Surrogate-model predictions

With surrogate HSE06, we obtain for a complex of an I_O substitution and an extra, interstitial F atom in monoclinic HfO2 (remark: shallow levels aren't counted) a transition level for +4/+2 relative to the VBM of 0.73 eV.